1. NaPtRhO4 [Pmmn, No. 59]: ML-DFT-r2SCAN electronic permittivity by r2SCAN 6.08
2. SrY2Cu2O6 [I4/mmm]: ML-r2SCAN and HSE06 electronic permittivity 4.62
3. DyVS4 [P2/c]: ML-DFT-r2SCAN electronic permittivity 11.0
4. NaCuAl2Te4 [P21/m]: ML-DFT-r2SCAN electronic permittivity by r2SCAN 6.79
5. OsW4Te11O48 [P-1, No. 2]: ML-DFT-r2SCAN electronic permittivity by r2SCAN 5.56
6. cadmium germanium diphosphide [I-42d, No. 122]: ML-r2SCANh electronic permittivity 10.0
7. α-lead tetragermanate: ML-DFT-r2SCAN electronic permittivity 3.65
8. Pb2Sb2S5 [Pnma, No. 62]: ML-r2SCAN and r2SCAN+rVV10 electronic permittivity 11.3
9. LaInO2Se [P4mm]: ML-DFT-r2SCAN electronic permittivity 5.47
10. AgGa5O8 [P-42m, No. 111]: ML-DFT-r2SCAN electronic permittivity 3.75
11. yttrium orthoarsenate [I41/amd, No. 141]: ML-DFT-HSE06 electronic permittivity 3.19
12. Y2Mg3P4 [P2/m]: ML-DFT-r2SCAN electronic permittivity 9.1
13. Si3Pb6Pd2Se7 [P-1]: ML-DFT-r2SCAN electronic permittivity by r2SCAN 12.9
14. Ge2MoS6 [C2/c]: ML-r2SCAN+U and HSE06 electronic permittivity 6.34
15. Ca2BiCrO6 [C2, No. 5]: ML-DFT-r2SCAN electronic permittivity 4.83
16. MgCr2HfS6 [R3, No. 146]: ML-DFT-HSE06 electronic permittivity 8.3
17. Ba4MgMoWO11 [P-1]: ML-DFT-r2SCAN electronic permittivity 4.49
18. sodium manganate(VII) [Pnma, No. 62]: ML-DFT-HSE06 electronic permittivity 3.05
19. Ca9Zr3Mo7Se7O50 [P-1, No. 2]: ML-r2SCAN and r2SCAN+rVV10 electronic permittivity 3.72
20. TiGe4SeF16 [P21/m]: ML-DFT-HSE06 electronic permittivity 2.38
21. La2HfVPO10 [P21, No. 4]: ML-DFT-HSE06 electronic permittivity 3.53
22. C7H8CuIN2O [P-1, No. 2]: ML-DFT-r2SCAN electronic permittivity 3.58
23. Cs2KGa3F12 [R-3m, No. 166]: ML-DFT-r2SCAN electronic permittivity 2.12
24. Ti7Ta4O24 [Pmmm, No. 47]: ML-r2SCANh electronic permittivity 5.65
25. CaY2B10O19 [C2]: ML-DFT-HSE06 electronic permittivity 2.75
26. Mn5Sn6Pt9S40 [P-1, No. 2]: ML-r2SCAN+rVV10 and HSE06 electronic permittivity 10.0
27. ZnGa2HfN4 [I-42m, No. 121]: ML-DFT-r2SCAN electronic permittivity by r2SCAN 5.98
28. BaY4S7 [Cm, No. 8]: ML-DFT-r2SCAN electronic permittivity 5.92
29. Li2ScO2F [Pmmn, No. 59]: ML-DFT-r2SCAN electronic permittivity 3.20
30. TeSe2O5 [Pbcn]: ML-DFT-HSE06 electronic permittivity 3.97
31. Li12O4ICl3 [Im-3m, No. 229]: ML-PBEsol+U electronic permittivity 3.38
32. Zr2Rh2BiSb [Pm]: ML-r2SCAN and r2SCAN+rVV10 electronic permittivity 16.1